orthorhombic PuV4O12 in Pbcn, #60 by ML-r2SCAN+U → hole mass 11.4 m_e
melt-quenched amorphous Ge42As21Sb13Te24 by ML-r2SCAN+rVV10 (remark: a learned potential made the glass) → density 5.45 g/cm³